ML estimates for real and hypothetical materials (not calculations):

ML-r²SCAN predicts that yttrium oxyorthogermanate (Y2GeO5) (Pnma) has a Poisson's ratio of 0.281.
ML-r²SCAN gives MnPd15Sn4 (P4/mmm) a Poisson's ratio of 0.349.
ML-r²SCAN gives NiRuAs (F-43m) a Poisson's ratio of 0.327.
ML-r²SCAN predicts that Ag2Al7CaZr2 (R-3m) has a Poisson's ratio of 0.216.
ML-r2SCAN+U gives Co3La9Mg3Ni3O42Ti8 (Pc) a Poisson's ratio of 0.285.
ML-r²SCAN gives Ca2CrNb2O10Y (Pc) a Poisson's ratio of 0.272.
ML-r²SCAN gives Be4MgS5 (P3m1) a Poisson's ratio of 0.257.
ML-r²SCAN predicts that Tl5S5Cl (P-1) has a Poisson's ratio of 0.329.
ML-r²SCAN gives La3O4At (P4/mmm) a Poisson's ratio of 0.310.
ML-r²SCAN gives Mn4P12Sc (Im-3) a Poisson's ratio of 0.188.
ML-r²SCAN predicts that Nb5Sc (Cmmm) has a Poisson's ratio of 0.396.
ML-r²SCAN gives Pu2Ni3Pt (Pmm2) a Poisson's ratio of 0.372.
ML-r²SCAN predicts that Ac4MnOSe6 (P63mc) has a Poisson's ratio of 0.310.
ML-r²SCAN predicts that Na3Ta5Ga3Si6B (Pmm2) has a Poisson's ratio of 0.215.
ML-r2SCAN+rVV10 predicts that Ca2Ga6Se13 (Cmcm) has a Poisson's ratio of 0.291.
ML-r²SCAN predicts that CuHf2N (R-3m) has a Poisson's ratio of 0.298.
ML-r²SCAN predicts that NO6Sr3 (Cmc21) has a Poisson's ratio of 0.316.
ML-r2SCAN+U gives Co2Er3O9Y (P21/c) a Poisson's ratio of 0.285.
ML-r2SCAN+rVV10 predicts that C8H14N4OMn (P-3m1) has a Poisson's ratio of 0.296.
ML-r²SCAN gives GePtSi (P21/m) a Poisson's ratio of 0.348.
ML-r²SCAN predicts that Al3HfZr12 (P4/mmm) has a Poisson's ratio of 0.284.
ML-r²SCAN predicts that Mn2O12Tb5 (C2/m) has a Poisson's ratio of 0.306.
ML-r2SCAN+U+rVV10 gives BiF3Mn (P-1) a Poisson's ratio of 0.337.
ML-r²SCAN gives BSiTa4 (P4/mcc) a Poisson's ratio of 0.228.